To the reader: each result here is what a machine-learned model estimates the named functional would give, not a calculation or measurement. Some random noise has been added.

Modelling a single Pt atom replacing Si and a single S interstitial side by side in SiGe, ordered as zinc blende (the real alloy is random) with ML-predicted HSE06, one finds that the neutral complex binding energy is 0.7 eV.
We report the ML-predicted HSE06 trap binding energy (last interstitial only, all species neutral, positive if trapped) for the Sn4V cluster in germanium after capturing one S atom in an interstitial position as about 2.4 eV.
With ML-predicted HSE06, the pairing energy (isolated neutral defects minus neutral pair, positive if bound) for the nearest-neighbour configuration of substitutional Be and an extra Fe atom between lattice sites in germanium is 1.8 eV.
Going by ML-predicted HSE06, the incremental interstitial binding energy for an extra C atom between lattice sites attached to a dopant-vacancy complex of composition N2V in germanium (remark: all defects neutral) should be 3.1 eV.
Entry for substitutional P and a single Nb interstitial in adjacent positions in the germanium lattice: ML-predicted HSE06 binding energy (neutral pair relative to its separate neutral parts, positive if bound) = about 0.97 eV.
Density functional theory with ML-predicted HSE06 puts the binding energy (drop in energy from two distant neutral defects to one neutral pair) for the Br-on-Si substitution immediately neighbouring F at a site normally held by Si in SiGe at about 1.9 eV.
